Surrogate-model predictions for possibly hypothetical materials (not simulated directly).

Ge-Te-Se-As glass (19 at.% Te, 14 at.% Se and 9 at.% As, balance Ge) by ML-r2SCAN+rVV10 (remark: a learned potential made the glass) -> formation energy per atom 0.06 eV per atom
Zr9Sc2Ni6Ge12C [R-3m] by ML-r²SCAN -> modulus of rigidity (G) 86 GPa
titanium nitride bromide [Pmmn] by ML-HSE -> ε∞ 6.79
Ca3LaGa2Ge2 [C2/c] by ML-r²SCAN -> formation energy per atom -0.73 eV per atom